Within ML-r2SCAN, Ba₂Zn₃Si (space group No. 69) is found to have a Young's modulus of 54 GPa. Within ML-r2SCAN, Sr₅Ru₂O₉ (space group No. 150) is found to have a Young's modulus of 127 GPa. V₃BRh₄Sb₂ (space group No. 139) was studied in ML-r2SCAN, where its Young's modulus equals 187 GPa. Ni₇Pa₄WF₄₄ (space group No. 1) was studied in ML-r2SCAN, where its Young's modulus equals 40.9 GPa. La8Mn7P24 (space group P-1) was studied in ML-r2SCAN+U, where its Young's modulus equals 135 GPa. SrRhAl (space group No. 62) was studied in ML-r2SCAN, where its Young's modulus equals 67 GPa. Zn₂PtAuSnAs (space group No. 160) was studied in ML-PBEsol, where its Young's modulus equals 57 GPa. Nb6Tc3Pd4N2 (space group P63/m) was studied in ML-r2SCAN, where its Young's modulus equals 247 GPa. AlTi₄Ge₂AsO₁₆ (space group No. 51) was studied in ML-r2SCAN+rVV10, where its Young's modulus equals 340 GPa. Within ML-r2SCAN, SrPd₂Ga₃ (space group No. 191) is found to have a Young's modulus of 107 GPa. Cu₂MoReO₆ (space group No. 148) was studied in ML-r2SCAN+U, where its Young's modulus equals 219 GPa. CuAuSb3 (space group P-6c2) was studied in ML-r2SCAN, where its Young's modulus equals 49.6 GPa. Within ML-r2SCAN, Hf₄Pt₂Sc (space group No. 123) is found to have a Young's modulus of 142 GPa. Mg2Rh5AlB2 (space group P4/mbm) was studied in ML-r2SCAN, where its Young's modulus equals 261 GPa. Pd₅Zn₆ (space group No. 71) was studied in ML-r2SCAN, where its Young's modulus equals 122 GPa. Within ML-r2SCAN, BaPd₂Sn₂ (space group No. 11) is found to have a Young's modulus of 58 GPa.